| Crystal | Symmetry | Theory | Result |
|---|---|---|---|
| Zn<sub>2</sub>Ni<sub>4</sub>SnSb | P4/mmm | ML-r²SCAN, quasi-harmonic to first order | mean linear thermal expansion coefficient at 300 K from r2SCAN 18 ppm/°C |
| Hf<sub>4</sub>Ni<sub>3</sub>PtSi<sub>16</sub> | P4/mmm | ML-r²SCAN, quasi-harmonic to first order | mean linear thermal expansion coefficient at 300 K from r2SCAN 9 ppm/°C |
| Zn<sub>3</sub>MgB | Pm-3m | ML-r²SCAN, quasi-harmonic to first order | mean linear thermal expansion coefficient at 300 K from r2SCAN 17 ppm/°C |
| TiTaRe4 | P4/mcc | ML-r²SCAN+U | orientation-averaged linear expansion coefficient α(300 K) 5 ppm/°C |
| CrCdFe<sub>2</sub>CoTe<sub>5</sub> | P4mm | ML-r²SCAN, quasi-harmonic to first order | mean linear thermal expansion coefficient at 300 K from r2SCAN 13 ppm/°C |
| LaScOS<sub>2</sub> | Pnma | ML-r2SCAN meta-GGA | orientation-averaged linear expansion coefficient α(300 K) 10 ppm/°C |
| SrAuBi | F-43m | ML-r²SCAN, quasi-harmonic to first order | mean linear thermal expansion coefficient at 300 K from r2SCAN 18 ppm/°C |
| PrBO<sub>3</sub> | Pnma | ML-r²SCAN, quasi-harmonic to first order | mean linear thermal expansion coefficient at 300 K from r2SCAN 11 ppm/°C |
| Na<sub>5</sub>Sr<sub>6</sub>Mg<sub>7</sub> | P-3m1 | ML-r²SCAN, quasi-harmonic to first order | mean linear thermal expansion coefficient at 300 K from r2SCAN 27 ppm/°C |
| Y<sub>3</sub>Cu<sub>4</sub>Te<sub>2</sub> | Cccm | ML-r²SCAN+rVV10, quasi-harmonic to first order | mean linear thermal expansion coefficient at 300 K from r2SCAN 15 ppm/°C |
| Ir3Mg | P312 | ML-r2SCAN meta-GGA | orientation-averaged linear expansion coefficient α(300 K) 8 ppm/°C |
| Sr<sub>3</sub>ZnGe<sub>2</sub>O<sub>8</sub> | P-3m1 | ML-r²SCAN, quasi-harmonic to first order | mean linear thermal expansion coefficient at 300 K from r2SCAN 13 ppm/°C |
| A15 V<sub>3</sub>Co | - | ML-r2SCAN meta-GGA | orientation-averaged linear expansion coefficient α(300 K) 7 ppm/°C |
| CuSn<sub>3</sub>Te<sub>2</sub>Pd | P4mm | ML-r2SCAN meta-GGA | orientation-averaged linear expansion coefficient α(300 K) 16 ppm/°C |
| Ca2(C2O4)(O2) | C2/m | ML-r2SCAN meta-GGA | orientation-averaged linear expansion coefficient α(300 K) 14 ppm/°C |
| Na<sub>2</sub>Cr<sub>6</sub>SiSe<sub>3</sub>S<sub>9</sub> | C2/m | ML-r²SCAN+rVV10 | orientation-averaged linear expansion coefficient α(300 K) 12 ppm/°C |
| CaMo<sub>6</sub>N<sub>10</sub> | C2/m | ML-r²SCAN, quasi-harmonic to first order | mean linear thermal expansion coefficient at 300 K from r2SCAN 6 ppm/°C |
| La<sub>12</sub>Zn<sub>3</sub>As<sub>12</sub>S<sub>4</sub> | P1 | ML-r²SCAN, quasi-harmonic to first order | mean linear thermal expansion coefficient at 300 K from r2SCAN 11 ppm/°C |
| Ca<sub>2</sub>Pd<sub>6</sub>Bi | C2/m | ML-r2SCAN meta-GGA | orientation-averaged linear expansion coefficient α(300 K) 15 ppm/°C |
| Nb3Te4Se2 | C2/m | ML-r²SCAN+rVV10, quasi-harmonic to first order | mean linear thermal expansion coefficient at 300 K from r2SCAN 17 ppm/°C |
| Sc6Cr16Ga7Si | Fm-3m | ML-r²SCAN, quasi-harmonic to first order | mean linear thermal expansion coefficient at 300 K from r2SCAN 12 ppm/°C |
| ScZrN<sub>2</sub> | I4<sub>1</sub>/amd | ML-r²SCAN, quasi-harmonic to first order | mean linear thermal expansion coefficient at 300 K from r2SCAN 7 ppm/°C |
| BaSi4O9 | P-6c2 | ML-r2SCAN meta-GGA | orientation-averaged linear expansion coefficient α(300 K) 4 ppm/°C |
| Be<sub>2</sub>GeSeS<sub>2</sub> | P-1 | ML-r²SCAN+rVV10 | orientation-averaged linear expansion coefficient α(300 K) 9 ppm/°C |
| AlTl<sub>2</sub>BP<sub>4</sub> | P-4m2 | ML-r2SCAN meta-GGA | orientation-averaged linear expansion coefficient α(300 K) 6 ppm/°C |
| NaAlS<sub>2</sub> | R-3m | ML-r2SCAN meta-GGA | orientation-averaged linear expansion coefficient α(300 K) 18 ppm/°C |
| Y<sub>5</sub>TiSi<sub>7</sub> | Pnma | ML-r2SCAN meta-GGA | orientation-averaged linear expansion coefficient α(300 K) 10 ppm/°C |
| HfBi<sub>2</sub> | Pnnm | ML-r²SCAN+rVV10, quasi-harmonic to first order | mean linear thermal expansion coefficient at 300 K from r2SCAN 11 ppm/°C |
| Hf<sub>3</sub>Ru<sub>4</sub>Bi | Im-3m | ML-r2SCAN meta-GGA | orientation-averaged linear expansion coefficient α(300 K) 8 ppm/°C |
| Ba<sub>3</sub>BN<sub>3</sub> | Pmma | ML-r²SCAN, quasi-harmonic to first order | mean linear thermal expansion coefficient at 300 K from r2SCAN 16 ppm/°C |
| BaGd<sub>4</sub>CdO<sub>9</sub> | P-1 | ML-r2SCAN meta-GGA | orientation-averaged linear expansion coefficient α(300 K) 10 ppm/°C |
| Y<sub>2</sub>Pd<sub>5</sub>In | I4mm | ML-r2SCAN meta-GGA | orientation-averaged linear expansion coefficient α(300 K) 13 ppm/°C |